These calculated values have been blurred a little, so none is exact.

Result for substitutional nitrogen on the phosphorus site paired with substitutional tellurium on the phosphorus site in zinc-blende gallium(III) phosphide (remark: the host may rearrange around N_P–Te_P(-1)), approximate HSE06 level, metastable E_CBM - E(0/-1): 0.13 eV.
For substitutional sulfur on the oxygen site paired with substitutional zinc on the gallium site in beta-gallium(III) oxide (C2/m) (remark: S_O–Zn_Ga(+5) can rearrange into a lower defect; S_O–Zn_Ga(+5) has rearranged away from the named sites; S_O–Zn_Ga(+5) may not be converged; the host may rearrange around S_O–Zn_Ga(+5)), approximate HSE06 gives the metastable E_CBM - E(+5/+4) as about 1.9 eV.
Property: metastable E_CBM - E(+1/0); system: substitutional zirconium on the scandium site paired with a scandium vacancy in cubic scandia (remark: the host may rearrange around Zr_Sc–v_Sc(+1)); approximate HSE06 value: about 3.76 eV.
Property: metastable E_CBM - E(0/-1); system: substitutional aluminum on the silicon site paired with substitutional arsenic on the silicon site in alpha-quartz silicon dioxide (P3221); approximate HSE06 value: about 2.64 eV.
Turning to antisite silicon on the hafnium sublattice paired with interstitial hydrogen in tetragonal hafnium orthosilicate (HfSiO4) (I41/amd), the approximate HSE06 metastable E_CBM - E(+1/0) amounts to about 2.8 eV.
Result for substitutional chlorine on the tellurium site paired with interstitial hydrogen in cubic zinc telluride (ZnTe) (F-43m), approximate HSE06 level, metastable E_CBM - E(+2/+1): 1.08 eV.
We report the approximate HSE06 metastable E_CBM - E(+2/+1) for Cl on O's site next to F on O's site in alpha-Al2O3 (R-3c) as about 1.2 eV.
For substitutional carbon on the oxygen site paired with substitutional indium on the gallium site in monoclinic gallium(III) oxide, we find the approximate HSE06 metastable E_CBM - E(+1/0) to be about 1.4 eV.
The value we adopt for the approximate HSE06 metastable E_CBM - E(-1/-2) of substitutional boron on the silicon site paired with substitutional magnesium on the silicon site in β-silicon nitride (P63/m) is 4.8 eV.
Checked the approximate HSE06 metastable E_CBM - E(0/-1) for a lanthanum vacancy paired with interstitial hydrogen in rhombohedral LAO (remark: the host may rearrange around v_La–H_i(0)) and got 4.5 eV.
In this work, the metastable E_CBM - E(+1/0) for a nitrogen vacancy paired with interstitial hydrogen in hexagonal gallium(III) nitride at the approximate HSE06 level is about 1.31 eV.
The short answer is that the approximate HSE06 metastable E_CBM - E(0/-1) for Mg on Sc's site next to Zr on Sc's site in cubic Sc2O3 (Ia-3) is about 0.1 eV.
At the approximate HSE06 level, the metastable E_CBM - E(-1/-2) for substitutional phosphorus on the tellurium site paired with interstitial hydrogen in zinc-blende ZnTe is 1.44 eV.
Estimated metastable E_CBM - E(+4/+3) for substitutional beryllium on the aluminum site paired with substitutional carbon on the nitrogen site in wurtzite aluminum nitride (remark: Be_Al–C_N(+4) may not be converged) (approximate HSE06): 4.43 eV.
